Surrogate-model predictions for known or invented materials (not calculations):

| Formula | Method | Remark | Young's modulus [GPa] |
|---|---|---|---|
| glassy silicon phosphorus aluminum oxide (Si0.52P0.29Al0.19O2.05) | ML-r²SCAN+rVV10 | a learned potential made the glass | 64 |
| melt-quenched amorphous W-Au-Ta (31 at.% Au and 27 at.% Ta, balance W) | ML-DFT-r2SCAN | a learned potential made the glass; the modulus is about 15% above a fully relaxed glass's | 146 |